Pb(111)/1L-TiS3 contact; ML-r²SCAN+rVV10; unrelaxed work of separation W_sep: 0.50 J m-2
Sr2BiSb2As3 (space group I4mm, tetragonal); ML-r²SCAN+rVV10; E_f: -0.63 eV/atom